Learned estimates of DFT results for known or invented materials:

With ML-r²SCAN+U, we obtain for Mg1 Ni2 O18 P4 V2 (space group P21/c, #14) a CBM effective mass of 15 m_0.
With ML-r²SCAN+rVV10 with HSE06 band edges, we obtain for a Rh2O3 (001)/AlInN2 (100) [wurtzite (11-20)] heterostructure a valence band offset of Rh2O3 with respect to AlInN2 of 0.2 eV.
Calculations on V_{In}^× in In5 Ir2 La4 (space group P2/m, #10) (In-rich growth conditions) with ML-r2SCAN yield an energy of formation of 1.3 eV.
With ML-r2SCAN, we obtain for SrTl on amorphous SiO2 (remark: a learned potential made the glass) a W_sep (unrelaxed) of 1.9 J m-2.